Predictions of a model fitted to DFT (not first-principles results)

ML-r2SCAN run on LaCoAl in Pnma finished: maximum phonon gap width Δω_max = 24 cm⁻¹
ML-r2SCAN run on Te5 Th1 Y2 in #62 finished: maximum phonon gap width Δω_max = 3 cm⁻¹
ML-r2SCAN+U run on Ge4 Ni5 O25 Zr6 in #91 finished: maximum phonon gap width Δω_max = 20 cm⁻¹
ML-r2SCAN+rVV10 run on FeMoTe3 in P21/m finished: maximum phonon gap width Δω_max = 10 cm⁻¹
ML-r2SCAN+U run on Mg3 O4 V1 in #13 finished: maximum phonon gap width Δω_max = 3 cm⁻¹
ML-r2SCAN+rVV10 run on Ag2 In1 Sc1 Se4 in #62 finished: maximum phonon gap width Δω_max = 15 cm⁻¹
ML-r2SCAN run on MoTe in Pnma finished: maximum phonon gap width Δω_max = 10 cm⁻¹
ML-r2SCAN run on PdS in P42/m finished: maximum phonon gap width Δω_max = 40 cm⁻¹